# Predictions of a model fitted to DFT for materials that may not exist

ML-r2SCAN run on amorphous Si–Ta–Al–O–N (28.7 at.% Si, 6.3 at.% Ta, 1.8 at.% Al, 37.9 at.% O and 25.3 at.% N) (remark: a learned potential made the glass) finished: E_form = -2.07 eV per atom
ML-r2SCAN run on amorphous La61Si32Y7 oxide (remark: a learned potential made the glass) finished: E_form = -3.47 eV per atom
ML-r2SCAN run on amorphous Si44Y32La24 oxynitride with 39% N (remark: a learned potential made the glass) finished: E_form = -2.64 eV per atom
ML-r2SCAN run on amorphous Si–Al–La–O (14.1 at.% Si, 11.9 at.% Al, 11.2 at.% La and 62.8 at.% O) (remark: a learned potential made the glass) finished: E_form = -3.26 eV per atom
ML-r2SCAN run on amorphous Y39Al30Si31 oxynitride with 25% N (remark: a learned potential made the glass) finished: E_form = -2.83 eV per atom
ML-r2SCAN run on amorphous Si57Sr21Sc17Ti5 oxynitride with 14% N (remark: a learned potential made the glass) finished: E_form = -2.90 eV per atom
ML-r2SCAN run on amorphous Si–Y–O (29.1 at.% Si, 5.1 at.% Y and 65.8 at.% O) (remark: a learned potential made the glass) finished: E_form = -3.03 eV per atom
ML-r2SCAN run on amorphous Si–Al–Y–O–N (24 at.% Si, 9.9 at.% Al, 4.2 at.% Y, 47 at.% O and 14.8 at.% N) (remark: a learned potential made the glass) finished: E_form = -2.55 eV per atom